- monoclinic Cs<sub>3</sub>PbHF<sub>8</sub> (C2/m): ML-r2SCAN meta-GGA estimated lowest direct bandgap including spin-orbit interaction 3.72 eV
- monoclinic CaBa<sub>5</sub>S<sub>6</sub> (C2/m): ML-GW (G0W0@r²SCAN) estimated lowest direct bandgap including spin-orbit interaction 3.85 eV
- GaAlTeO6 (P-31c): ML-r2SCAN meta-GGA estimated lowest direct bandgap including spin-orbit interaction 3.04 eV
- monoclinic In<sub>2</sub>BiSbPt<sub>4</sub>Se<sub>4</sub> (P2<sub>1</sub>): ML-HSE06 hybrid DFT estimated lowest direct bandgap including spin-orbit interaction 0.59 eV
- Re2O(SO4)(MoO3) (P-1): ML-HSE06 hybrid DFT estimated lowest direct bandgap including spin-orbit interaction 0.95 eV
- monoclinic C<sub>12</sub>H<sub>4</sub>Cl<sub>4</sub>S<sub>4</sub> (P2<sub>1</sub>/c): ML-r²SCAN+rVV10 estimated lowest direct bandgap including spin-orbit interaction 2.53 eV
- GdBi2O4Br (P4/mmm): ML-r2SCAN meta-GGA estimated lowest direct bandgap including spin-orbit interaction 1.84 eV
- monoclinic InMgLiS<sub>3</sub> (C2/m): ML-HSE06 hybrid DFT estimated lowest direct bandgap including spin-orbit interaction 2.99 eV
- tetragonal HfCs<sub>2</sub>Br<sub>5</sub>F (I4mm): ML-HSE06 hybrid DFT estimated lowest direct bandgap including spin-orbit interaction 4.26 eV
- rhombohedral SrTiB<sub>2</sub>O<sub>6</sub> (R-3): ML-HSE06 hybrid DFT estimated lowest direct bandgap including spin-orbit interaction 4.72 eV
- trigonal PdNaIO<sub>6</sub> (P312): ML-r2SCAN meta-GGA estimated lowest direct bandgap including spin-orbit interaction 2.12 eV
- triclinic La<sub>3</sub>AuO<sub>6</sub> (P-1): ML-r2SCAN meta-GGA estimated lowest direct bandgap including spin-orbit interaction 2.43 eV
- orthorhombic PtNi<sub>2</sub>K<sub>2</sub>S<sub>4</sub> (Fmmm): ML-r2SCAN meta-GGA estimated lowest direct bandgap including spin-orbit interaction 1.07 eV
- Ca3Ta4O12H2 (R-3m): ML-HSE06 hybrid DFT estimated lowest direct bandgap including spin-orbit interaction 4.13 eV
- triclinic PoSe<sub>2</sub>S<sub>6</sub> (P-1): ML-HSE06 hybrid DFT estimated lowest direct bandgap including spin-orbit interaction 1.84 eV
- monoclinic In<sub>3</sub>Tl<sub>2</sub>Dy<sub>2</sub>P<sub>2</sub>S<sub>11</sub> (C2/m): ML-r²SCAN+rVV10 (remark: 4f levels left out) estimated lowest direct bandgap including spin-orbit interaction 1.22 eV